Wherever a method is named below, the value is a machine-learned estimate of what it would give, not a calculation or measurement. Some random noise has been added.

Next is the Au (111)-on-SnO2 (110) interface carrying an amount of B equivalent to 1 ML (remark: this method failed a lab check: a work of adhesion's change between two substrates), where ML-r²SCAN+rVV10 puts the interfacial work of separation (both surfaces relaxed, impurity retained by the one that binds it more strongly) at 2.33 J m⁻².
With ML-HSE06, the binding energy (positive if they attract) (between neutral defects) for C on N's site next to interstitial Mo in Si2N2O (Cmc21) is about 5.5 eV.
Density functional theory with ML-HSE06 puts the trapping energy (energy released when the neutral cluster binds one more neutral interstitial) for Ge containing a single Ru interstitial attached to a vacancy with four C on neighbouring lattice sites at 2.79 eV.
Based on ML-r2SCAN, the relaxed adhesion energy (work per area to split the interface, minimized over which surface keeps the impurity) for the interface between Re (0001) and VB (111) containing an amount of Cl equivalent to 0.44 ML (remark: not checked against measurements) is estimated at about 0.55 J m⁻².
Our ML-r2SCAN estimate of the bulk-to-interface transfer energy (dopant energy at the best interface site minus that in the semiconductor) for substitutional Ga on the Si site at an interface site in the Rh2Si (Co2Si type)/Si (110) stack (remark: an idealized interface) is -1.00 eV.
